Surrogate-model predictions

crystal; method; remark; work of separation [J/m²]
film of Cu3Sn(100) on Sn(100); surrogate r2SCAN+rVV10; -; 1.3
Rh(001) on ZrSi(210) (FeB structure); surrogate r2SCAN+rVV10; this method has passed no lab check, and failed one on pairs that react; 5
film of Sn(100) on ScGe(010); surrogate r2SCAN+rVV10; -; 1.5
MoB(110) (α-MoB type)/La(111) interface; surrogate r2SCAN+rVV10; this method has passed no lab check, and failed one on pairs that react; 3.1
film of SrHfO3(010) on FeSe2(101); surrogate r2SCAN+rVV10; -; 0.8
film of MoC(10-10) on Mg3NF3(100); surrogate r2SCAN+rVV10; this method failed a lab check: work of separation; 1.4
Co(0001) on C-ended W2C(110) (ζ-Fe2N structure); surrogate r2SCAN+rVV10; this method has passed no lab check, and failed one on pairs that react; 3.5
film of Cu2ZnGeS4(103) on TcP3(100); surrogate r2SCAN+rVV10; -; 1
film of V2B3(010) on RuO2(110); surrogate r2SCAN+rVV10; -; 5.2
P-3m1 Ag2F(10-10) on Fddd SrN6(001); surrogate r2SCAN+rVV10; this method failed a lab check: work of separation; 0.8
YPO4(100) (zircon type)/Li(110) interface; surrogate r2SCAN+rVV10; this method failed a lab check: a work of adhesion's change between two substrates; 1.1
film of RuB2(100) on B6O(0001); surrogate r2SCAN+rVV10; this method failed a lab check: work of separation; 4.1
film of Hf5Si3(10-10) on Y2C3(100); surrogate r2SCAN+rVV10; -; 3.2
P6/mmm YB2(10-10) on P63/mmc Tm(10-10); surrogate r2SCAN+rVV10; -; 4.1
film of MgCl2(0001) on BeP2(11-1); surrogate r2SCAN+rVV10; -; 0.2
film of Re(10-10) on LaMg3(111); surrogate r2SCAN+rVV10; -; 3.4